## Al0.4375Ga0.5625As0.9375Sb0.0625/Al0.9375Ga0.0625As0.6875Sb0.3125 heterojunction, coherently strained to (001)-oriented In0.125Al0.875As
ML-HSE06+SOC results
remark: this method failed a lab check
conduction band offset ΔEc (positive if lower in Al0.4375Ga0.5625As0.9375Sb0.0625): -0.10 eV

## Rh(110)/1L-α-In2Se3 (octahedral In down)
ML-r2SCAN+rVV10 with HSE06 band edges results
remark: this method failed a lab check
n-type Schottky barrier height: -0.23 eV

## MnZnGe (Cmcm), (010) surface
ML-r²SCAN results
γ_surf: 0.91 J/m2

## monoclinic CeOsO4 (P21)
ML-r2SCAN+U and HSE06 results
optical dielectric constant: 9.6

## BaCa2Sn3O9 (C2/m)
ML-r²SCAN results
ε∞ (r2SCAN): 3.94

## monoclinic ZnCu2GeTeS3 (Cm), Va_{Cu}
ML-HSE06 results
remark: further charges may be stable
(0/−) defect level above the top of the valence band: 0.06 eV

## monoclinic Rh22Pd7SnLa43 (P21/m)
ML-r²SCAN results
heat of formation: -0.70 eV per atom

## cubic MnNi3(111) surface (Pm-3m)
ML-RPBE results
E_ads(H) from RPBE: -0.53 eV